Q: What does an ML model of the study of a defect (r2SCAN+rVV10, against HSE06's band edges) give for a H interstitial in In₄As₃P (Pmm2, no. 25) (remark: further charges may be stable)?
A: The ΔE_f of the defect at midgap under optimal growth conditions for its formation is 1.38 eV.

Task: estimate the ML-r2SCAN+rVV10 result for Pm-3m HoRh(110) on Fd-3m LaPt2(111) (remark: this method failed a lab check).
Answer: W_sep 2.80 J/m²

Q: What does ML-r2SCAN give for Rh₃Pd₄Bi₂ (C2/m, no. 12)?
A: The ħω_p is 3.23 eV.

Q: What does ML-r2SCAN give for Ta₄W₅ (P3̄m1, no. 164)?
A: The bulk modulus is 264 GPa.

Q: What does ML-r2SCAN+rVV10 give for the (102) facet of (H₃O)Br (I4̄2m, no. 121)?
A: The surface energy σ is 0.19 J/m².

Q: What does ML-r2SCAN+rVV10 with HSE06 band edges give for the P6₃/mmc Re(0001)/Pnma YScO₃(001) interface (remark: this method failed a lab check)?
A: The electron Schottky barrier is 2.61 eV.

Q: What does ML-r2SCAN give for Zr₃Fe₄Sn₄ (Pnma, no. 62)?
A: The ħω_p is 1.69 eV.

Task: estimate the ML-r2SCAN result for Li3Mg2SbS6 (C2/m).
Answer: effective mass of electrons 0.68 m_e

Q: What does ML-r2SCAN give for Li₃La₂Zn₄Sn₃ (P6₃/mmc, no. 194)?
A: The elastic shear modulus is 41.7 GPa.

Q: What does ML-r2SCAN+rVV10 give for Cmcm TiSi2(021) on P6/mmm TiB2(10-11) (remark: this method failed a lab check)?
A: The W_sep is 3.08 J/m².

Task: estimate the ML-r2SCAN+U, with HSE06's ε∞ result for VBiBr₂O₆ (P2₁/c, no. 14).
Answer: total (electronic + ionic) dielectric constant 29.0

Task: estimate the ML-r2SCAN+rVV10 with HSE06 band edges result for R3̄m CuAlO₂(011̄2) with a Pnma Cs₂S(001) overlayer.
Answer: valence band offset ΔE_v (positive if lower in the substrate) 0.78 eV

Task: estimate the ML-r2SCAN+rVV10 with HSE06 band edges result for the Im3̄m Fe(110)/P2₁/m PbTi₃O₇(001) interface (remark: this method failed a lab check).
Answer: electron Schottky barrier 0.76 eV

Task: estimate the ML-r2SCAN result for BiMg₉In₁₅F₇N₃₂ (Cm, no. 8).
Answer: bulk modulus 133 GPa

Q: What does ML-r2SCAN give for LiInSnO₄ (I4̄, no. 82)?
A: The electronic part of the relative permittivity at the r²SCAN level is 3.36.

Q: What does ML-r2SCAN+rVV10 with HSE06 band edges give for P4₂/mbc PdSe(001) with a P2₁/m HfSe₃(001) overlayer?
A: The valence band offset ΔE_v (positive if lower in the substrate) is -0.11 eV.

Task: estimate the ML-r2SCAN+rVV10 result for a Fddd TiSi₂(111)/R3̄m KPrS₂(101̄4) stack (remark: this method failed a lab check).
Answer: W_sep 0.61 J/m²

Q: What does ML-r2SCAN+rVV10 give for Mo(100)/Bi₂Se₃ monolayer?
A: The unrelaxed W_sep is 5.15 J/m².

Q: What does ML-r2SCAN give for Zr₂Ga₂NiPd₂Rh₂ (P4/mmm, no. 123)?
A: The ħω_p is 3.66 eV.

Task: estimate the ML-r2SCAN result for Cu₂ZnSi (P4/mmm, no. 123).
Answer: elastic shear modulus 37.1 GPa

Task: estimate the ML-HSE06+SOC result for In0.9375Al0.0625As0.1875P0.8125/In0.875Ga0.125As0.8125P0.1875 on InP(001) (remark: this method failed a lab check).
Answer: valence band offset ΔE_v (positive if lower in the second layer) -0.38 eV

Q: What does ML-r2SCAN+rVV10 give for TiRhNi₂Sb₄ (P3̄m1, no. 164)?
A: The ΔH_f is -0.39 eV atom⁻¹.

Task: estimate the ML model of a dielectric-dependent hybrid+SOC result for LaGa0.75Sc0.25O3/PbHf0.5Ti0.5O3 on NaNbO3(001) (remark: this method failed a lab check).
Answer: conduction band offset ΔE_c (positive if lower in the first layer) -2.37 eV

Task: estimate the ML-r2SCAN result for the C_Sb–Sb_C double antisite in Sc₃CSb (Pm3̄m, no. 221) (charge: 0).
Answer: formation energy of a close antisite pair 5.53 eV